Q: What does ML-r²SCAN+rVV10 with HSE06 band edges give for hexagonal YSF(0001)/rhombohedral TeO$_3$(0001), lattice match 2?
A: The hole barrier from the film into the substrate is 2.24 eV.

Q: What does ML-DFT-r2SCAN give for the (111) surface plane of PdPtAu$_6$ (space group P4/mmm, No. 123)?
A: The O adsorption energy (r2SCAN) is 1.86 eV.

Task: estimate the ML-DFT-r2SCAN result for LaZnSn (space group P$\bar{6}$m2, No. 187).
Answer: ħω_p 3.03 eV

Q: What does ML-r²SCAN+rVV10 with HSE06 band edges give for the aluminum vacancy in Zn$_3$Al$_2$S$_6$ (space group Cm, No. 8) (Δμ at the growth limit of lowest defect ΔH$_f$) (remark: further charges may be stable)?
A: The ΔH$_f$ (E$_F$ = E$_{VBM}$ + E$_g$/2) is 1.40 eV.

Task: estimate the ML-r²SCAN, over all directions result for Sn$_3$Bi$_4$Sb$_2$Te$_{12}$ (space group R$\bar{3}$m, No. 166).
Answer: conduction-band effective mass 0.223 m_e

Q: What does ML-r²SCAN+rVV10 with HSE06 band edges give for a hydrogen interstitial defect in RbAgSe$_4$ (space group P2$_1$2$_1$2$_1$, No. 19) (remark: further charges may be stable)?
A: The (+/0) charge transition level above the VBM is 0.73 eV.

Task: estimate the ML-r²SCAN+rVV10 result for the (110) surface of Cs2MgTe2 (space group Ibam).
Answer: valence band maximum below the vacuum level 3.24 eV

Task: estimate the ML-DFT-r2SCAN result for BCo$_6$ (space group C2/m, No. 12).
Answer: shear modulus of elasticity 90 GPa